ML-r²SCAN+rVV10 gives K3Ce2PaSe6 (011) in C2/m an E_vac − EF of 2.3 eV. ML-r2SCAN gives Li2AlB2 (01-18) in R-3m an E_vac − EF of 3.2 eV.